Values estimated by a neural network for known or invented materials (not calculations).

[ML-r2SCAN+rVV10] amorphous silicon aluminum oxynitride (Si0.9Al0.1O1.058N0.595) (remark: a learned potential made the glass): mass density = 2.65 g/cc
[ML-r2SCAN+rVV10] MgMn4Se5 in I-4, (210) surface: IP = 5.91 eV
[ML-DFT (r2SCAN)] crystalline Zr3RuC4 deposited on a-HfO2, with 7 O/nm² at the interface (remark: a learned potential made the glass; this method failed a lab check): Φm,eff = 3.93 eV
[ML-r2SCAN with HSE06 band edges] HfSn on top of AlGaN2(10-10) (remark: this method failed a lab check): barrier height ΦBn = 1.34 eV